Estimates, from a fitted model

compound | ML-estimated compression modulus [GPa]
Y₄N₂O₂S (No. 12): 112
YbCo: 70
EuPd₂.₇Cu₀.₃B₀.₃₂: 123
Sm₂Ti₂S₇: 82
TiPt₂O₄: 227
Mg₄W₃O₁₃: 148
CaSb: 42.0
KSmSeO₃: 55
Li₅ZnCl₇: 29.4
TlI₃: 10.3
CsMnS₄: 15.9
Y₂HoSn: 55
VHO₂: 131
Gd3TbN4: 164
Cs3PO4: 32.1
Ti₂Sb: 108